These calculated values have been blurred a little, so none is exact

We ran approximate HSE06 on an empty O lattice site in the first coordination shell of a single N atom replacing O in monoclinic HfO2 and found that its binding energy, neutral complex from neutral partners is 2.63 eV.
We ran approximate HSE06 on As substituting for Si immediately neighbouring an extra H atom between lattice sites in α-quartz SiO2 [P3221] (remark: As_Si–H_i(+2) is lower with its parts further apart) and found that its binding energy of the pair in charge state +2 is -1.29 eV.
When substitutional F on the O sublattice next to Zr on the Al site in α-Al2O3 is calculated with approximate HSE06, the binding energy (positive if they attract) (F_O(+1) + Zr_Al(-1) → F_O–Zr_Al(0)) is 0.87 eV.
We ran approximate HSE06 on the Si vacancy directly beside the Ga_Si substitutional defect in 4H-SiC [P63mc] (remark: Ga_Si–v_Si can rearrange into a lower defect) and found that its -2/-3 level, VBM-referenced is 2.75 eV.
We ran approximate HSE06 on a nearest-neighbor pair of the gallium vacancy and indium in place of one gallium atom in β-Ga2O3 (remark: In_Ga–v_Ga can rearrange into a lower defect; the host may rearrange around v_Ga(-2); v_Ga can rearrange into a lower defect) and found that its pair binding energy at total charge -2 is 0.21 eV.
When the nearest-neighbour configuration of F occupying one N site and As on the N sublattice in wurtzite GaN is calculated with approximate HSE06, the charge-neutral pair binding energy is 1.16 eV.
When the C_O-Ga_In pair in bixbyite In2O3 [Ia-3] is calculated with approximate HSE06, the energy lowering upon pairing, C_O(+2) + Ga_In(0) → C_O–Ga_In(+2) is 1.22 eV.
We ran approximate HSE06 on nitrogen at an oxygen site in quartz-type GeO2 and found that its transition level for +1/0 relative to the VBM is 0.99 eV.
We ran approximate HSE06 on a complex of tellurium substituting for silicon and an oxygen atom at an interstitial site in diamond cubic Si [Fd-3m] and found that its ε(+1/0) referenced to the valence band edge is 1.2 eV.
We ran approximate HSE06 on the Ge_Zr-O_i pair in monoclinic ZrO2 [P21/c] and found that its binding energy of the -2 complex is 0.04 eV.